Estimates for ideal, clean interfaces

{"formula": "yttrium phosphate (110) [I4₁/amd] deposited on lanthanum niobate (010) [C2/c]", "xc": "estimated r2SCAN+rVV10", "interfacial work of separation [J m-2]": 1.05}
{"formula": "P63/mmc Pr(0001) on Cmc21 Si2N2O(100)", "xc": "estimated r2SCAN+rVV10", "remark": "this method failed a lab check: work of separation", "interfacial work of separation [J m-2]": 3.16}
{"formula": "molybdenum dioxide (101̄) [P2₁/c] deposited on Zn₂PN₃(100) [Cmc2₁]", "xc": "estimated r2SCAN+rVV10", "remark": "this method failed a lab check: work of separation", "interfacial work of separation [J m-2]": 0.76}
{"formula": "yttrium dodecaboride (110) [Fm3̄m] deposited on calcium fluoride (110) [Fm3̄m]", "xc": "estimated r2SCAN+rVV10", "remark": "this method failed a lab check: work of separation", "interfacial work of separation [J m-2]": 1.23}
{"formula": "Fm-3m Al(111) on Fm-3m TmN(100)", "xc": "estimated r2SCAN+rVV10", "remark": "this method failed a lab check: work of separation", "interfacial work of separation [J m-2]": 1.71}
{"formula": "ScNi₂(111) [Fd3̄m] deposited on AlInAs₂(001) [P4̄m2] [zincblende (100)]", "xc": "estimated r2SCAN+rVV10", "remark": "this method failed a lab check: work of separation", "interfacial work of separation [J m-2]": 2.28}
{"formula": "iridium(001)/cobalt monosilicide (110) (FeSi structure)", "xc": "estimated r2SCAN+rVV10", "remark": "this method has passed no lab check, and failed one on pairs that react", "interfacial work of separation [J m-2]": 4.52}
{"formula": "bismuth tantalate (010) [Pnna] deposited on BaSiN₂(010) [Cmce]", "xc": "estimated r2SCAN+rVV10", "interfacial work of separation [J m-2]": 0.58}
{"formula": "Zr₃GeO₈(001) [I4̄2m] deposited on cesium lead chloride (100) [Pm3̄m]", "xc": "estimated r2SCAN+rVV10", "interfacial work of separation [J m-2]": 0.37}
{"formula": "BaNbO₃(100) [Pm3̄m] deposited on cesium fluoride (110) [Fm3̄m]", "xc": "estimated r2SCAN+rVV10", "remark": "this method failed a lab check: work of separation", "interfacial work of separation [J m-2]": 1.29}
{"formula": "Pm-3m RuAl(111) on P-6m2 InSe(0001)", "xc": "estimated r2SCAN+rVV10", "remark": "this method failed a lab check: work of separation", "interfacial work of separation [J m-2]": 1.94}
{"formula": "Co₂FeAl(100) [Fm3̄m] deposited on tungsten diselenide (0001) [P6₃/mmc]", "xc": "estimated r2SCAN+rVV10", "remark": "this method failed a lab check: work of separation", "interfacial work of separation [J m-2]": 1.58}